ML-r2SCAN+U+rVV10 predicts that Ni8As6H8IrO24 (No. 148) has a min(E_non-FM) − EFM of -4 meV per magnetic atom.
ML-r2SCAN+U predicts that Np12In11CoO48 (No. 8) has a min(E_non-FM) − EFM of 0 meV per magnetic atom.
ML-r²SCAN gives PtRh4Np (No. 216) a min(E_non-FM) − EFM of -4 meV per magnetic atom.
ML-r²SCAN predicts that YNbCo (P4/nmm) has a min(E_non-FM) − EFM of -3 meV per magnetic atom.
ML-r²SCAN gives Cd2MnWN4 (P63/mmc) a min(E_non-FM) − EFM of -38 meV per magnetic atom.
ML-r²SCAN gives Bi4Co5 (I4/mmm) a min(E_non-FM) − EFM of 5 meV per magnetic atom.
ML-r²SCAN predicts that Sn4In2Fe4Mn2Sc (No. 65) has a min(E_non-FM) − EFM of -21 meV per magnetic atom.
ML-r²SCAN predicts that RuZrSr2Se6 (No. 123) has a min(E_non-FM) − EFM of -4 meV per magnetic atom.